Machine-learning estimates, not calculations

crystal	method	separation work [J/m^2]
hexagonal SrAg$_{5}$(0001) with a hexagonal Pd$_{2}$Si(11$\bar{2}$1) overlayer	ML-r²SCAN+rVV10	2.32